Machine-learning estimates, not calculations

cubic NiMnSb(110)/cubic rubidium hydride (110); ML-r2SCAN+rVV10 (remark: this method failed a lab check: work of separation); work of separation: 1.11 J/m²
hexagonal molybdenum mononitride (11-20)/fcc actinium(110); ML-r2SCAN+rVV10; work of separation: 2.35 J/m²
cubic cobalt disilicide (110)/pyrochlore bismuth iridate (100); ML-r2SCAN+rVV10; work of separation: 2.1 J/m²